Machine-learning estimates, not calculations

With ML-predicted HSE06, we obtain for a single C atom replacing N adjacent to Zn substituting for Al in wurtzite AlN (space group P63mc) (remark: shallow levels aren't counted) a ε(-1/-2) − E_V of 2.9 eV. With estimated HSE06, we obtain for the nearest-neighbour configuration of an interstitial O atom and substitutional Hf on the Mg site in rock-salt MgO a binding energy at E_F = the valence band's top of -0.78 eV. Calculations on interstitial Co beside Na on the Hf site in HfZrO4 (space group Pc) (an ordered alloy) with ML-HSE06 yield a binding energy (attraction positive) for Na_Hf(0) + Co_i(+3) → Na_Hf–Co_i(+3) of 1.41 eV. With ML-estimated HSE06, we obtain for a complex of substitutional Hf on the La sublattice and an In atom occupying a La site in hexagonal La2O3 (space group P-3m1) (remark: shallow levels aren't counted) a transition level above valence band (+1/-1) of 4.56 eV. Calculations on migration of interstitial nickel in AlAs (space group F-43m) (zinc-blende, charge +2) with ML-estimated r2SCAN yield an energy barrier for diffusion (excluding formation) of 0.76 eV. Calculations on Mg interstitial in charge state 0 in Ge (space group Fd-3m) (diamond-cubic) with ML-r2SCAN yield a migration barrier of 1.02 eV. Calculations on a nearest-neighbor pair of Si on the Ti site and P on the O site in anatase TiO2 with estimated HSE06 yield an energy released by the reaction P_O(+3) + Si_Ti(0) → P_O–Si_Ti(+3) of 1.27 eV. With ML-predicted HSE06, we obtain for Re at a Zn site beside Al replacing a Ga atom in crystalline InGaZnO4, with Ga and Zn ordered in rows a binding energy of the neutral pair of 0.02 eV. Calculations on a complex of a Lu atom occupying a Ge site and Zn on the Ge site in quartz-type GeO2 with ML-estimated HSE06 (remark: shallow levels aren't counted) yield a transition level for -1/-2 relative to the VBM of 3 eV. Calculations on Hf replacing an O atom next to Re on the Hf site in HfSiO4 (space group I41/amd) with surrogate HSE06 yield a neutral binding energy of 2.73 eV. With ML-predicted r2SCAN, we obtain for migration of the vanadium interstitial in S1 Zn1 (space group No. 216) (zinc-blende, q=+2) a migration barrier of 1.26 eV. With ML-r2SCAN, we obtain for the +3 state of La interstitial in BAs (space group F-43m) (zinc-blende) a migration enthalpy of 2.28 eV. With ML-r2SCAN, we obtain for the Cl_Ni-V_Ni pair in Ni (space group Fm-3m) (fcc) a long-range migration barrier of 1.11 eV. Calculations on Te in place of one O atom beside C replacing an O atom in β-Ga2O3 with surrogate HSE06 yield a neutral binding energy of 1 eV. With ML-HSE06, we obtain for the N-on-O substitution immediately neighbouring interstitial Cl in sinoite (Si2N2O) (remark: shallow levels aren't counted) a transition level above valence band (0/-2) of 3.88 eV. With estimated HSE06, we obtain for Ga on Si's site next to In on Si's site in zinc-blende SiGe (space group F-43m) (an ordered alloy) (remark: shallow levels aren't counted) a -1/-2 charge-state transition energy above the VBM of 0.23 eV.